manganese [I$\bar{4}$3m], dilute-limit Ru incorporation; ML-DFT (r2SCAN); solution enthalpy referenced to the pure solute element: -0.70 eV
aluminum [P6$_{3}$/mmc], dilute-limit Cr incorporation; ML-DFT (r2SCAN); solution enthalpy referenced to the pure solute element: -0.23 eV
Mo [Im-3m], dilute Pt solute; ML-DFT (r2SCAN); solution enthalpy referenced to the pure solute element: 0.33 eV
bcc tungsten, dilute-limit Fe incorporation; ML-DFT (r2SCAN); solution enthalpy referenced to the pure solute element: 0.96 eV